monoclinic Be₂Si₂SbP₃ (space group C2, monoclinic) by ML-HSE06 → estimated band gap E_g 1.35 eV